Estimates for ideal, clean interfaces

{"compound": "R-3m UO2F2(0001) with a R-3c Al2O3(0001) overlayer", "method": "surrogate r2SCAN+rVV10", "work of separation [J/m^2]": 0.54}
{"compound": "P6_3/mmc Hf(0001) with a Fm-3m LaMg3(100) overlayer", "method": "surrogate r2SCAN+rVV10", "work of separation [J/m^2]": 2.28}